Surrogate-model predictions

1. rhombohedral LaCuO3 (11-20)/zinc-blende AlSb (110) stack: ML-r2SCAN+rVV10 (remark: this method failed a lab check: work of separation) interfacial work of separation 2.16 J m-2
2. hexagonal ZrNi3 (0001)/rhombohedral LaAlO3 (0001) stack: ML-r2SCAN+rVV10 (remark: this method failed a lab check: work of separation) interfacial work of separation 1.65 J m-2
3. hexagonal AlB2 (0001)/WC-type ZrTe (11-20) stack: ML-r2SCAN+rVV10 interfacial work of separation 2.07 J m-2
4. Fm-3m Co2MnGe(111) on Pm-3n Cr3Si(111): ML-r2SCAN+rVV10 interfacial work of separation 5.41 J m-2
5. hexagonal Sc5Ge3 (0001)/orthorhombic Ni2Ge (100) stack: ML-r2SCAN+rVV10 interfacial work of separation 3.23 J m-2
6. Fd-3m LaNi2(111) on R-3m KErS2(10-14): ML-r2SCAN+rVV10 (remark: this method failed a lab check: work of separation) interfacial work of separation 1.25 J m-2
7. orthorhombic AuSn4 (001)/rhombohedral Bi3Se4 (0001) stack: ML-r2SCAN+rVV10 interfacial work of separation 0.33 J m-2
8. Sr-ended SrHfO3 (101) (orthorhombic perovskite type) with an Ir (001) overlayer: ML-r2SCAN+rVV10 (remark: this method failed a lab check: a work of adhesion's change between two substrates) interfacial work of separation 1.36 J m-2
9. α-AlAsO4 (0001)/trigonal HfS2 (0001) stack: ML-r2SCAN+rVV10 interfacial work of separation 0.28 J m-2
10. CsCl-type HoHg (110)/tetragonal InGaAs2 (100) [zincblende (110)] stack: ML-r2SCAN+rVV10 (remark: this method failed a lab check: work of separation) interfacial work of separation 1.76 J m-2
11. rhombohedral NaLuS2 (0001)/rhombohedral RbHoO2 (10-14) stack: ML-r2SCAN+rVV10 interfacial work of separation 0.72 J m-2
12. Fm-3m Yb(111) on Pm-3n Mo3Ge(110): ML-r2SCAN+rVV10 interfacial work of separation 2.68 J m-2
13. cubic VN (100)/C15 PrMg2 (100) stack: ML-r2SCAN+rVV10 interfacial work of separation 2.01 J m-2
14. B-ended Mo2B (001) (CuAl2 type) with a TiN (001) overlayer: ML-r2SCAN+rVV10 (remark: this method has passed no lab check, and failed one on pairs that react) interfacial work of separation 2.23 J m-2
15. rhombohedral Ni3C (10-14)/orthorhombic Ca3SiO (100) stack: ML-r2SCAN+rVV10 (remark: this method failed a lab check: work of separation) interfacial work of separation 2.5 J m-2
16. MAX-phase Ti2GaN (0001)/cubic CdSe (100) stack: ML-r2SCAN+rVV10 (remark: this method failed a lab check: work of separation) interfacial work of separation 2.69 J m-2
17. Fddd Ag2SO4(011) on Fd-3m Ge(100): ML-r2SCAN+rVV10 interfacial work of separation 1.1 J m-2
18. cubic LaSb (100)/rhombohedral PtTe (0001) stack: ML-r2SCAN+rVV10 interfacial work of separation 0.78 J m-2
19. rutile RuO2 (110)/rutile CoF2 (100) stack: ML-r2SCAN+rVV10 (remark: this method failed a lab check: work of separation) interfacial work of separation 0.79 J m-2
20. C2/c LuNbO4(010) on R-3m Bi2Se3(0001): ML-r2SCAN+rVV10 interfacial work of separation 0.26 J m-2
21. Pm-3m CoGa(111) on Fm-3m PtIn2(111): ML-r2SCAN+rVV10 interfacial work of separation 2.35 J m-2
22. P42/mnm SnO2(100) on Fm-3m AgBr(110): ML-r2SCAN+rVV10 interfacial work of separation 0.77 J m-2
23. fcc Pd (110)/hexagonal VB2 (10-11) stack: ML-r2SCAN+rVV10 interfacial work of separation 3.73 J m-2
24. tetragonal NbAs (103)/hexagonal NiSb (0001) stack: ML-r2SCAN+rVV10 interfacial work of separation 2.81 J m-2
25. Y2Si2O7 (111) (thortveitite type) with a La (111) overlayer: ML-r2SCAN+rVV10 (remark: this method failed a lab check: a work of adhesion's change between two substrates) interfacial work of separation 1.27 J m-2
26. NbC (001) (rock salt type) with a CuZn (110) overlayer: ML-r2SCAN+rVV10 (remark: this method has passed no lab check, and failed one on pairs that react) interfacial work of separation 1.94 J m-2
27. hexagonal Ta5N6 (0001)/paraelectric BaAl2O4 (0001) stack: ML-r2SCAN+rVV10 (remark: this method failed a lab check: work of separation) interfacial work of separation 4 J m-2
28. orthorhombic Cu2GeTe3 (010)/tetragonal BaCu2O2 (001) stack: ML-r2SCAN+rVV10 (remark: this method failed a lab check: work of separation) interfacial work of separation 0.82 J m-2
29. tetragonal FePt (001)/hexagonal Zr5Si3 (0001) stack: ML-r2SCAN+rVV10 interfacial work of separation 4.37 J m-2
30. L10 NbIr (101)/trigonal AgScSe2 (10-10) stack: ML-r2SCAN+rVV10 (remark: this method failed a lab check: work of separation) interfacial work of separation 2.22 J m-2
31. R-3c Ga2O3(0001) on Fm-3m Ar(111): ML-r2SCAN+rVV10 interfacial work of separation 0.19 J m-2
32. Ce(111) on TaN-ended TaN(10−11) (tungsten carbide structure): ML-r2SCAN+rVV10 (remark: this method has passed no lab check, and failed one on pairs that react) interfacial work of separation 3.5 J m-2